K₂Ir₂Pt₂GaAs₃ (space group C2, no. 5), (0 1 0) facet by ML-r²SCAN => specific surface energy 0.37 J/m2
Nd₂PtO₄ (space group Cmce, no. 64), (4 0 1) facet, from the bulk band edges by ML-r2SCAN+rVV10 (remark: 4f levels left out) => ionization potential 4.82 eV
Ir6Ag2Rh8Br3 (space group P-1), (001) surface by ML-r²SCAN => r2SCAN-calculated oxygen adsorption energy ΔE_O 2.24 eV
Ga₈Ti₇OsO₂₈ (space group P1, no. 1) by ML-r²SCAN (remark: without LO-TO splitting) => highest optical phonon frequency at Γ 891 cm^-1
Re3B on Si(111), with segregated Sb by ML-r2SCAN with HSE06 band edges (remark: this method failed a lab check) => electron barrier height 0.40 eV
non-crystalline silicon lanthanum yttrium magnesium oxynitride (Si₀.₅₈La₀.₂₆Y₀.₀₉Mg₀.₀₇O₁.₀₀₉N₀.₄₉₇) by ML-r²SCAN (remark: a learned potential made the glass) => per-atom formation energy -2.58 eV/atom
ScCu₃Al₂ (space group P-3m1, no. 164), (11-20) facet by ML-r²SCAN => work function Φ 4.23 eV
Y₆SbTe₃S₂ (space group C2/m, no. 12), (4 0 -1) facet by ML-r2SCAN+rVV10 => specific surface energy 0.76 J/m2
Co₂MgSnS₄ (space group I-42m, no. 121), (0 0 1) facet, from the bulk band edges by ML-HSE06 => ionization potential 6.17 eV
KBi₄W₃Re₄O₂₇ (space group P2₁, no. 4) by ML-r²SCAN => predicted bandgap energy 0.00 eV
Mn₃CTe (space group P-4m2, no. 115) by ML-r²SCAN => shear modulus 40.1 GPa
non-crystalline Zn₀.₆Bi₀.₂₈Nb₀.₁₂O₁.₃₂ by ML-r²SCAN (remark: a learned potential made the glass) => ε(0) 20.3
K₆InS₄Cl (space group P6₃mc, no. 186), 300 K by ML-r2SCAN+rVV10 => isotopically pure lattice thermal conductivity 0.70 W/(m·K)
α-Pt₂Si (100)/cubic Xe (111) junction by ML-r2SCAN+rVV10 (remark: this method failed a lab check) => W_sep 0.25 J/m2
GdLuInAlO₆ (space group P2₁, no. 4) by ML-HSE06 => ε_∞ 3.97
tetragonal ScPO₄ (110)/cubic ZnS (110), fit 2 by ML-r2SCAN+rVV10 with HSE06 band edges => valence band lineup (ScPO₄ measured from ZnS) -2.80 eV
Pt2GeP (space group Immm) by ML-r²SCAN => heat of formation -0.36 eV/atom
Sr₂Ag₂SeS₂ (space group C2/m, no. 12) by ML-r2SCAN and r2SCAN+rVV10 => static dielectric constant ε_0 13.8
cubic LiCl (100)/cubic SiGe (110) by ML-r2SCAN+rVV10 with HSE06 band edges => valence band lineup (LiCl measured from SiGe) -3.40 eV
perovskite KMgH₃ (110)/hexagonal MoTe₂ (0001), fit 2 by ML-r2SCAN+rVV10 with HSE06 band edges => valence band lineup (KMgH₃ measured from MoTe₂) -1.05 eV
SnS₂ monolayer/TaSe₂ interface by ML-r2SCAN+rVV10 => unrelaxed W_sep 0.24 J/m2
Sc₂B₃O (space group R-3m, no. 166) by ML-r²SCAN => shear modulus 169 GPa
Ca₄C₃S (space group R3m, no. 160) by ML-r2SCAN+rVV10 => predicted bandgap energy 0.00 eV
La₄Ta₃As₄ (space group Amm2, no. 38) by ML-r2SCAN+rVV10 => bulk modulus B_0 98 GPa